Crystal & Symmetry & Theory & Result \\
\hline
Ca$_4$La$_2$Mg$_6$Al$_6$Sb$_{12}$P & Amm2 & ML-r2SCAN+rVV10 & plasma frequency 2.0 eV \\
V$_{26}$Ga$_3$Fe$_{21}$IrPt$_{28}$ & C2/m & ML-r2SCAN meta-GGA & plasma frequency 2.5 eV \\
IrRuGeIn & F-43m & ML-r2SCAN meta-GGA & plasma frequency 4.3 eV \\
Ti3SN & Cmmm & ML-r2SCAN meta-GGA & plasma frequency 3.4 eV \\
PtIn3 & Cmcm & ML-r2SCAN, from the Fermi surface & mean plasma frequency 5.4 eV \\
C$_6$AlN & R-3 & ML-r2SCAN meta-GGA & plasma frequency 2.6 eV \\
ScB (scandium monoboride) & I4$_1$/amd & ML-r2SCAN meta-GGA & plasma frequency 3.4 eV \\
Zr$_3$Mn$_2$Rh & P4/mmm & ML-r2SCAN meta-GGA & plasma frequency 3.7 eV \\
CaLaCuGe3 & Fmmm & ML-r2SCAN meta-GGA & plasma frequency 3.0 eV \\
Ag$_5$Au$_4$Al & P-1 & ML-r2SCAN meta-GGA & plasma frequency 7.1 eV \\
Mg$_2$TiN$_2$ & P-3m1 & ML-r2SCAN+rVV10 & plasma frequency 4.2 eV \\
LiTiSe$_2$ & P-3m1 & ML-r2SCAN+rVV10 & plasma frequency 1.7 eV \\
SrPd$_2$InGa$_2$ & P-3m1 & ML-r2SCAN meta-GGA & plasma frequency 5.5 eV \\
MgAg$_2$Au$_9$ & P4/mmm & ML-r2SCAN meta-GGA & plasma frequency 7.5 eV \\
UCr$_2$Si$_2$ & I4/mmm & ML-r2SCAN meta-GGA & plasma frequency 2.3 eV \\
Y$_3$Zn$_2$Ag$_4$Sn$_2$ & P2$_1$/m & ML-r2SCAN meta-GGA & plasma frequency 3.1 eV \\
NiPt$_2$Al$_3$ & P4/mmm & ML-r2SCAN meta-GGA & plasma frequency 6.9 eV \\
TiPd$_5$Si & P4/mmm & ML-r2SCAN meta-GGA & plasma frequency 2.7 eV \\
Sc$_8$AsHS$_6$ & I4/mmm & ML-r2SCAN meta-GGA & plasma frequency 4.2 eV \\
ScTi$_2$Al$_2$ & P4/mbm & ML-r2SCAN meta-GGA & plasma frequency 2.2 eV \\
Y$_3$LuZr$_4$Ir$_4$ & C2/m & ML-r2SCAN meta-GGA & plasma frequency 2.5 eV \\
Sr$_2$BiTi$_2$O$_7$ & I4/mmm & ML-r2SCAN+U & plasma frequency 2.0 eV \\
Zr$_3$GaN & P-1 & ML-r2SCAN meta-GGA & plasma frequency 2.9 eV \\
Ba$_2$IAu$_3$Sn$_4$ & P-4m2 & ML-r2SCAN meta-GGA & plasma frequency 3.8 eV \\
SrCoB$_2$ & P6$_3$/mmc & ML-r2SCAN, from the Fermi surface & mean plasma frequency 3.1 eV \\
Ti$_2$AsSeV & P3m1 & ML-r2SCAN+rVV10 & plasma frequency 2.3 eV \\
W$_3$Ca$_7$Ge$_4$ & C2/m & ML-r2SCAN meta-GGA & plasma frequency 1.7 eV \\
Sr$_3$Mg$_2$Pd$_2$ & C2/c & ML-r2SCAN meta-GGA & plasma frequency 3.0 eV \\
FeCoNi & Pnma & ML-r2SCAN meta-GGA & plasma frequency 6.3 eV \\
Au$_2$CuBi & I-4m2 & ML-r2SCAN meta-GGA & plasma frequency 5.6 eV \\
Sr$_6$Mg$_2$Zn$_{45}$Pd$_{16}$ & C2/m & ML-r2SCAN meta-GGA & plasma frequency 4.0 eV \\
BaAu$_2$GaGe & P4/nmm & ML-r2SCAN meta-GGA & plasma frequency 4.6 eV \\